compound	space group	case	functional	ΔE for site exchange of a nearby atom pair [eV]
Os3As2S4	P21/c	Os and As on each other's sites, charge: 0	ML-r2SCAN meta-GGA	4.50
Be$_2$AsS	R$\bar{3}$m	As_Be–Be_As double antisite, charge: 0	ML-r2SCAN meta-GGA	3.22